Estimated by a model fitted to DFT

* IrO$_{2}$(101) [P4$_{2}$/mnm] on CdS(110) [F$\bar{4}$3m]: ML-estimated r2SCAN+rVV10 (remark: this method failed a lab check: work of separation) interfacial work of separation 0.9 J/m²
* P-6m2 NbN(10-12) on P63mc CdBr2(0001) [4H polytype]: ML-estimated r2SCAN+rVV10 (remark: this method failed a lab check: work of separation) interfacial work of separation 1 J/m²
* P63/mmc Cr2AlC(0001) on Pnma Co2Si(100): ML-estimated r2SCAN+rVV10 interfacial work of separation 5.2 J/m²
* MoS$_{2}$(0001) [P6$_{3}$/mmc] on GaN(0001)B [P6$_{3}$mc]: ML-estimated r2SCAN+rVV10 interfacial work of separation 0.5 J/m²
* NaHoS$_{2}$(10$\bar{1}$4) [R$\bar{3}$m] on ZrO$_{2}$(001) [P4$_{2}$/nmc]: ML-estimated r2SCAN+rVV10 interfacial work of separation 0.7 J/m²
* Nb(110) on CaTiO3(001) (orthorhombic perovskite structure): ML-estimated r2SCAN+rVV10 (remark: this method failed a lab check: a work of adhesion's change between two substrates) interfacial work of separation 2.1 J/m²
* I4/mmm ZrAl3(001) on Pm-3n Mo3Ge(100): ML-estimated r2SCAN+rVV10 interfacial work of separation 3.6 J/m²
* MoC(10$\bar{1}$0) [P$\bar{6}$m2] on NbAs(001) [I4$_{1}$md]: ML-estimated r2SCAN+rVV10 interfacial work of separation 5.2 J/m²
* Pnnm Pd2B(101) on I4/mcm Ba3SiO5(110): ML-estimated r2SCAN+rVV10 (remark: this method failed a lab check: work of separation) interfacial work of separation 1.3 J/m²
* Au(100) [Fm$\bar{3}$m] on AlSb(111)B [F$\bar{4}$3m]: ML-estimated r2SCAN+rVV10 (remark: this method failed a lab check: work of separation) interfacial work of separation 1.9 J/m²
* Ni$_{3}$Sn$_{4}$(100) [C2/m] on Y$_{2}$C(0001) [R$\bar{3}$m]: ML-estimated r2SCAN+rVV10 interfacial work of separation 2.9 J/m²
* Au(100) [Fm$\bar{3}$m] on YB$_{4}$(110) [P4/mbm]: ML-estimated r2SCAN+rVV10 interfacial work of separation 3 J/m²
* P-3m1 SiTe2(0001) on Pm-3m YPd3(111): ML-estimated r2SCAN+rVV10 interfacial work of separation 1.8 J/m²
* SrAg$_{5}$(0001) [P6/mmm] on InF$_{3}$(0001) [R$\bar{3}$c]: ML-estimated r2SCAN+rVV10 (remark: this method failed a lab check: work of separation) interfacial work of separation 1.6 J/m²
* ScB$_{2}$(11$\bar{2}$0) [P6/mmm] on Ni$_{2}$B(211) [I4/mcm]: ML-estimated r2SCAN+rVV10 interfacial work of separation 4.3 J/m²
* Pm-3m BaNbO3(111) on Pm-3m BaZrO3(100): ML-estimated r2SCAN+rVV10 (remark: this method failed a lab check: work of separation) interfacial work of separation 1.7 J/m²
* CsAu(100) [Pm$\bar{3}$m] on CdS(100) [F$\bar{4}$3m]: ML-estimated r2SCAN+rVV10 interfacial work of separation 1.4 J/m²
* PtSn$_{2}$(111) [Fm$\bar{3}$m] on Mo$_{2}$B(101) [I4/mcm]: ML-estimated r2SCAN+rVV10 interfacial work of separation 2.5 J/m²
* Ni$_{2}$Si(101) (Co2Si type)/CuPd(110) interface: ML-estimated r2SCAN+rVV10 (remark: this method has passed no lab check, and failed one on pairs that react) interfacial work of separation 3.8 J/m²
* Nb$_{2}$B$_{3}$(010) [Cmcm] on HfH$_{2}$(112) [I4/mmm]: ML-estimated r2SCAN+rVV10 interfacial work of separation 3.8 J/m²
* YGe$_{3}$(001) [Cmcm] on PdTe$_{2}$(0001) [P$\bar{3}$m1]: ML-estimated r2SCAN+rVV10 interfacial work of separation 1.2 J/m²
* ThP(100) [Fm$\bar{3}$m] on Cu$_{3}$Ge(001) [Pmmn]: ML-estimated r2SCAN+rVV10 interfacial work of separation 2.2 J/m²
* HoHg(110) [Pm$\bar{3}$m] on Na(111) [Im$\bar{3}$m]: ML-estimated r2SCAN+rVV10 interfacial work of separation 0.9 J/m²
* SiTe$_{2}$(0001) [P$\bar{3}$m1] on CuInSe$_{2}$(101) [I$\bar{4}$2d]: ML-estimated r2SCAN+rVV10 (remark: this method failed a lab check: work of separation) interfacial work of separation 0.3 J/m²